Formula; Symmetry; Case; Method; Remark; Result
hexagonal zinc copper molybdenum nitride Zn3Cu2Mo5N10; No. 194; N_Mo; ML-r2SCAN with HSE06 band edges; further charges may be stable; (0/-1) level relative to the valence band maximum 0.30 eV
LaHf2C; R-3m; (0001) surface; ML-PBEsol; -; workfunction 3.12 eV
amorphous Al oxynitride with 64% N; -; -; ML-r2SCAN+rVV10; a learned potential made the glass; ΔEf -1.97 eV per atom
orthorhombic cadmium beryllium selenide CdBeSe2; No. 26; vacancy-mediated Be self-diffusion, ion charge: 2, path: the easiest; ML-r2SCAN on a learned potential's paths; -; migration energy 1.27 eV
cubic strontium palladium oxide Sr6PdO8; No. 225; -; ML-r²SCAN; -; ion-clamped dielectric constant 3.86
MAX-phase Ti2AlN(0001) deposited on hexagonal MoSe2(0001); -; -; ML-r2SCAN+rVV10 with HSE06 band edges; this method failed a lab check; barrier height ΦBn 0.60 eV
cubic yttrium cobalt silicide Y6Co16Si7; No. 225; -; ML-r²SCAN; -; estimated E_gap 0.00 eV
fcc Pd(111) deposited on rock-salt MgO(100); -; -; ML-r2SCAN+rVV10 with HSE06 band edges; this method failed a lab check; barrier height ΦBn 4.07 eV